Estimates from a network trained on simulations (not calculations):

Zn2InOF5 (Cmmm); ML-r2SCAN+rVV10; hole mass: 2.3 m0
MnSnTeO6 (P312); ML-r2SCAN+U; hole mass: 9 m0
Y4SeS5 (C2/m); ML-r2SCAN+rVV10, averaged at 300 K; ⟨m_h*⟩: 1.0 m0
CaPu4CdCuAgO16 (P1); ML-DFT (r2SCAN); hole mass: 6 m0
Nb2P6Pb3O26 (P21/c); ML-DFT (r2SCAN); hole mass: 12 m0
Hf8Be2As3P9O48 (Cmcm); ML-DFT (r2SCAN); hole mass: 9 m0
Y4Ti3O12 (P-1); ML-DFT (r2SCAN); hole mass: 6 m0
LaCoO3 (Pnma); ML-r2SCAN+U; hole mass: 2.4 m0